Surrogate-model predictions

| compound | case | functional | result |
|---|---|---|---|
| cubic diamond (carbon) | P_C-N_i | ML-predicted DFT-HSE06 | binding energy of the complex (Fermi energy at the valence band edge, isolated defects minus complex) -0.98 eV |
| wurtzite gallium mononitride | diffusion of interstitial Co, +3 charge state | ML-predicted DFT-HSE06 | migration barrier 1.93 eV |
| ferroelectric orthorhombic hafnium(IV) oxide | C_Hf-Mn_Hf | ML-estimated DFT-HSE06 | binding energy of the complex (neutral defects, isolated defects minus complex) 0.58 eV |
| β-trisilicon tetranitride | Si-site Na adjacent to a vanadium interstitial | ML-DFT-HSE06 | binding energy of the complex (Na_Si (q = -2) + vanadium_i (q = +2) ⇌ (Na_Si–vanadium_i) (q = 0), isolated defects minus complex) 3.76 eV |